A fitted model's guesses for materials that may not exist

* ZnCr (No. 12), interchange of one Cr atom and one Zn atom, charge: 0: ML-DFT-r2SCAN close anti-site pair energy 0.71 eV
* Al4SrS7 (No. 31), interchange of one Al atom and one S atom, charge: 0: ML-DFT-r2SCAN close anti-site pair energy 5.36 eV